Surrogate-model predictions

ML-predicted r2SCAN+rVV10 run on P4/mmm PdHg(110)/F-43m AlSb(111)B interface (remark: this method failed a lab check: work of separation) finished: work of separation = 1.43 J/m2
ML-predicted r2SCAN+rVV10 run on Zn(0001) deposited on rock salt-type NaF(001) (remark: this method failed a lab check: a work of adhesion's change between two substrates) finished: work of separation = 0.34 J/m2